1. Zr(0001)/ε-TaN-type TaN(10−11): ML-r2SCAN+rVV10 (remark: this method failed a lab check) work of adhesion Wad (at most 2γ_metal) 4.07 J m⁻²
2. Ti(0001)/Li3PO4(010): ML-r2SCAN+rVV10 (remark: this method failed a lab check) work of adhesion Wad (at most 2γ_metal) 1.03 J m⁻²
3. Nb(110)/ZrSi2(001): ML-r2SCAN+rVV10 (remark: this method failed a lab check) work of adhesion Wad (at most 2γ_metal) 3.78 J m⁻²
4. Mo(110)/LiNbO3(11−20): ML-r2SCAN+rVV10 (remark: this method failed a lab check) work of adhesion Wad (at most 2γ_metal) 2.20 J m⁻²